Approximate values from a learned model:

Calculations on amorphous Co–Hf–P alloy (70 at.% Co, 10 at.% Hf and 20 at.% P) with ML-r2SCAN (remark: a learned potential made the glass; the modulus is about 15% above a fully relaxed glass's) yield a Young's modulus of 166 GPa.

Calculations on a-Si<sub>0.37</sub>Te<sub>0.63</sub> with ML-r2SCAN+rVV10 (remark: a learned potential made the glass) yield a Young's modulus of 18.6 GPa.